ML estimates for possibly hypothetical materials.

[ML-r2SCAN] amorphous Ga46Al33Zn21 oxide (remark: a learned potential made the glass): total dielectric constant (electronic + ionic) = 10.5
[ML-r2SCAN+U and HSE06] NiSm2Se4 (space group Cmcm): static ε_r = 19.5
[ML-r2SCAN] Cu2O14Sr9Zn4 (space group C2/m, monoclinic), neutral strontium monovacancy, Sr-rich: defect formation enthalpy ΔH_f = 6.84 eV
[ML-HSE06] ordered GaSb0.125As0.875 (space group F-43m, cubic): estimated electronic band gap = 0.88 eV